Values estimated by a neural network for materials that may not exist (not simulated directly)

Compound  Symmetry  Theory  Predicted band gap Eg [eV]
GdCd7Be8GeTe7Se8  R3m  ML-r²SCAN+rVV10  0.37